Estimates for ideal, clean interfaces

[ML-predicted r²SCAN+rVV10] cubic MgAu (110)/cubic ScAs (100) stack: work of separation W_sep = 1.2 J/m²